Surrogate-model predictions for materials that may not exist.

La3YTe6At4O4 (R-3m) | ML-r²SCAN+rVV10 | predicted band gap 0.37 eV
BaEuGa4O8 (Imm2) | ML-r²SCAN | predicted band gap 0.00 eV